Neural-network predictions (not first-principles results):

When cubic AuZn(110)/monoclinic Ta₂O₅(100) is calculated with ML-r²SCAN+rVV10 with HSE06 band edges (remark: this method failed a lab check), the electron Schottky barrier is 0.41 eV. When Cl on the O site in GaAl₂YGe₂O₁₀ (P1̄, No. 2) (in the growth that favours it most) is calculated with ML-r²SCAN with HSE06 band edges (remark: further charges may be stable), the E_form (E_F at midgap) is 1.77 eV. We ran ML-r2SCAN meta-GGA on a neutral Co vacancy in TiCo₃C (Pm3̄m, No. 221) (Co-rich) and found that its formation enthalpy is 0.95 eV. We ran ML-r²SCAN+D3 on glassy As₅₁Sb₄Se₄₅ (at.%) (remark: a learned potential made the glass) and found that its predicted electronic band gap ignoring tail states is 1.54 eV. When BaZnSe₂O₈ (R3̄, No. 148) is calculated with ML-r2SCAN meta-GGA, the m_h* is 3.9 mₑ. We ran ML-r2SCAN meta-GGA on K₅RbH₆(100) surface (C2/m, No. 12) and found that its valence band maximum below the vacuum level is 3.74 eV. When B₈H₁₃U₂NO (P2₁, No. 4) is calculated with ML-r²SCAN+rVV10, the electron effective mass is 5.8 mₑ. When NiMg₆Ge (Cmcm, No. 63) is calculated with ML-r2SCAN meta-GGA, the unscreened plasma frequency is 4.51 eV.